ML estimates for materials that may not exist (not calculations):

ML-r2SCAN+rVV10 with HSE06 band edges run on RuAs₂(010)/BiGaO₃(001) finished: valence band discontinuity ΔEv (positive if higher in the film) = 1.4 eV
ML-r2SCAN+rVV10 with HSE06 band edges run on ZnTe(100)/RuSb₂(101) finished: valence band discontinuity ΔEv (positive if higher in the film) = -0.5 eV
ML-r2SCAN+rVV10 with HSE06 band edges run on HoNiSb(110)/PbBr₂(001) (remark: 4f levels left out) finished: valence band discontinuity ΔEv (positive if higher in the film) = 3.0 eV
ML-r2SCAN+rVV10 with HSE06 band edges run on GeS(100)/CuBS₂(103) finished: valence band discontinuity ΔEv (positive if higher in the film) = 0.5 eV
ML-r2SCAN+rVV10 with HSE06 band edges run on R-3c GaF3(10-14) on F-43m CdS(100) finished: valence band discontinuity ΔEv (positive if higher in the film) = -4.6 eV
ML-r2SCAN+rVV10 with HSE06 band edges run on Dy₂O₃(110)/NiTe(0001)B [P6₃mc] [4H polytype], coincidence cell 2 (remark: 4f levels left out) finished: valence band discontinuity ΔEv (positive if higher in the film) = -2.0 eV
ML-r2SCAN+rVV10 with HSE06 band edges run on PrN(100)/RuAs₂(101) (remark: 4f levels left out) finished: valence band discontinuity ΔEv (positive if higher in the film) = -0.4 eV
ML-r2SCAN+rVV10 with HSE06 band edges run on Sb₂Te₃(0001)/ZnTe(110) finished: valence band discontinuity ΔEv (positive if higher in the film) = 0.5 eV
ML-r2SCAN+rVV10 with HSE06 band edges run on NaCl(100)/trigonal SiO₂(011̄1) finished: valence band discontinuity ΔEv (positive if higher in the film) = 1.3 eV
ML-r2SCAN+rVV10 with HSE06 band edges run on Fm-3m NaBr(100) on R-3c Ga2O3(10-11) finished: valence band discontinuity ΔEv (positive if higher in the film) = 1.2 eV
ML-r2SCAN+rVV10 with HSE06 band edges run on P-3m1 SrZn2As2(10-11) on P63/mmc WSe2(0001) finished: valence band discontinuity ΔEv (positive if higher in the film) = 1.2 eV
ML-r2SCAN+rVV10 with HSE06 band edges run on Ba₂ZnO₃(001)/NaBr(100) finished: valence band discontinuity ΔEv (positive if higher in the film) = 0.7 eV
ML-r2SCAN+rVV10 with HSE06 band edges run on In₂O₃(110)/Bi₂TeO₆(110), coincidence cell 2 finished: valence band discontinuity ΔEv (positive if higher in the film) = -0.2 eV
ML-r2SCAN+rVV10 with HSE06 band edges run on BaSrTi₂O₆(110) [perovskite (100)]/Si(100), coincidence cell 3 finished: valence band discontinuity ΔEv (positive if higher in the film) = -2.6 eV
ML-r2SCAN+rVV10 with HSE06 band edges run on Li₂O(111)/BaSnO₃(100), coincidence cell 3 finished: valence band discontinuity ΔEv (positive if higher in the film) = 0.5 eV
ML-r2SCAN+rVV10 with HSE06 band edges run on Cd₂GeAs₄(001)/MgI₂(0001) finished: valence band discontinuity ΔEv (positive if higher in the film) = 2.2 eV
ML-r2SCAN+rVV10 with HSE06 band edges run on Pnma Ca3SiO(110) on I-42d CuGaSe2(101) finished: valence band discontinuity ΔEv (positive if higher in the film) = 1.1 eV
ML-r2SCAN+rVV10 with HSE06 band edges run on perovskite CaSnO₃(010)/Lu₂O₃(100) finished: valence band discontinuity ΔEv (positive if higher in the film) = -0.5 eV
ML-r2SCAN+rVV10 with HSE06 band edges run on MgB₉N(0001)/RuAs₂(010) finished: valence band discontinuity ΔEv (positive if higher in the film) = 0.0 eV
ML-r2SCAN+rVV10 with HSE06 band edges run on CdZnTe₂(112) [zincblende (110)]/BaZrN₂(001) finished: valence band discontinuity ΔEv (positive if higher in the film) = -0.9 eV
ML-r2SCAN+rVV10 with HSE06 band edges run on Ge₂Sb₂Te₅(0001)/PbSe(111) finished: valence band discontinuity ΔEv (positive if higher in the film) = -0.4 eV
ML-r2SCAN+rVV10 with HSE06 band edges run on Cc Cu2SiS3(010) on Fm-3m PbSe(100) finished: valence band discontinuity ΔEv (positive if higher in the film) = -0.5 eV
ML-r2SCAN+rVV10 with HSE06 band edges run on Ibam SiSe2(010) on R-3m La2GeI2(0001) finished: valence band discontinuity ΔEv (positive if higher in the film) = -1.1 eV
ML-r2SCAN+rVV10 with HSE06 band edges run on Bi₂Te₂S(0001)/GaAs(110) finished: valence band discontinuity ΔEv (positive if higher in the film) = -0.4 eV